Estimated by a model fitted to DFT

Formula & Case & Functional & Association energy (energy cost of separating the pair) for Fermi energy at mid-gap [eV] \\
\hline
monoclinic HfO2 & nearest-neighbor Cu_{Hf}–Al_{Hf} pair & ML-estimated HSE & 0.18 \\